Values estimated by a neural network for real and hypothetical materials:

With ML-DFT (r2SCAN), we obtain for Zr₈Ta₃Si₄SnGe₁₂Au₁₂ [P1, triclinic] a formation energy of -0.4 eV/atom.
Calculations on the (210) surface of ThSi [Pnma] with ML-DFT (r2SCAN) yield a work function of 3.3 eV.
With ML-r2SCAN+D3, we obtain for a-As₅₁Ge₈Bi₄₁ (remark: a learned potential made the glass) a formation energy of -0.2 eV/atom.
With ML-DFT (r2SCAN), we obtain for Mg₅Ni₄Ag [P4/mmm, tetragonal] a formation energy of -0.1 eV/atom.
With ML-DFT (r2SCAN), we obtain for Sc₃Mg₂Ga₄ [C2/m, monoclinic] a bulk modulus of 73 GPa.
With ML-DFT (r2SCAN), we obtain for Li3Zn10Cu2Rh9 [Cm] a formation energy of -0.3 eV/atom.
With ML-r2SCAN+U, we obtain for a (001) slab of NaCrAs₂O₇ [C2, monoclinic] a surface energy of 1.0 J/m2.
Calculations on N₂CrGa [P4/mmm, tetragonal] with ML-DFT (r2SCAN) yield a plasma frequency of 2.9 eV.
Calculations on ordered Ba₀.₇₅Sr₂.₂₅AsF₃ [Immm, orthorhombic] with ML-DFT (r2SCAN) yield a formation energy of -3.2 eV/atom.
Calculations on a lithium interstitial (Liᵢ) in bismuth oxytelluride [I4/mmm, tetragonal] with an ML model of the study of a defect (r2SCAN, against HSE06's band edges) (remark: further charges may be stable) yield a defect's formation energy in mid-gap, under the growth that favours it of 1.4 eV.
With ML-r2SCAN with HSE06 band edges, we obtain for Zr2Ga on Ga2AsSb(110) (remark: this method failed a lab check) an electron barrier of 0.0 eV.
With ML-DFT (r2SCAN), we obtain for Sr₂Rh₃P₂ [C2/m, monoclinic] a plasma frequency of 3.0 eV.
Calculations on In0.25Al0.375Ga0.375N/GaN on GaN(0001) with ML-HSE06 + SOC (remark: this method failed a lab check) yield a hole barrier from the first layer into the second of 0.0 eV.
With ML-hybrid DFT (HSE06), we obtain for Al₃PTe₃ [Cm, monoclinic] an electronic permittivity of 7.6.
Calculations on AlTlTe₃ [Cc, monoclinic] with ML-hybrid DFT (HSE06) yield an estimated band gap of 1.2 eV.
With ML-r2SCAN+U, we obtain for a neutral oxygen-site vacancy (VO) in BaScCo₂O₆ [P4/mmm, tetragonal] (O-rich regime) a formation energy of 0.0 eV.